Machine-learning estimates, not calculations

* 4H-SiC (P63mc), vacancy of Si next to interstitial Cu: estimated HSE06 (remark: shallow levels aren't counted) transition level above valence band (-2/-3) 2.92 eV
* monoclinic HfO2, Li–O complex (Li_i–O_i): estimated HSE06 (remark: shallow levels aren't counted) transition level above valence band (+1/-1) 2.12 eV
* alpha-quartz SiO2 (P3221), Li on Si's site next to Si on O's site: ML-estimated HSE06 (remark: shallow levels aren't counted) transition level above valence band (-1/-2) 6.59 eV